Machine-learning estimates for real and hypothetical materials.

We ran ML-r2SCAN on BiIn₂AsO₈ (#65) and found that its polaron mass for holes is 3.37 m_0.

We ran ML-r2SCAN on Li₃BiS₃ (#33) and found that its polaron mass for holes is 2.28 m_0.